Surrogate-model predictions

formula & functional & remark & result \\
\hline
Ba(110) on Mo2C(110) (ζ-Fe2N structure) & ML-predicted r²SCAN+rVV10 & this method has passed no lab check, and failed one on pairs that react & work of interfacial separation per unit area 2.1 J/m^2 \\
Rh(110) on top of LaCuO₃(11-20) & ML-predicted r²SCAN+rVV10 & - & interface separation energy 3.06 J/m^2 \\
GaAs(110) on top of AgBr(100) & ML-predicted r²SCAN+rVV10 & - & interface separation energy 0.39 J/m^2 \\
NbPd₃(112) on top of Os(0001) & ML-predicted r²SCAN+rVV10 & - & interface separation energy 5.43 J/m^2 \\
Cr₂AlC(0001) on top of Mo₃Ge(100) & ML-predicted r²SCAN+rVV10 & - & interface separation energy 4.91 J/m^2 \\
Cmcm YSi(111) on Fm-3m Ag(110) & ML-predicted r²SCAN+rVV10 & - & interface separation energy 1.88 J/m^2 \\
HfN(100) on top of Ag₂SiS₃(001) & ML-predicted r²SCAN+rVV10 & this method failed a lab check: work of separation & interface separation energy 1.18 J/m^2 \\
MnPt(101) on top of SiC₂N₄(111) & ML-predicted r²SCAN+rVV10 & this method failed a lab check: work of separation & interface separation energy 1.17 J/m^2 \\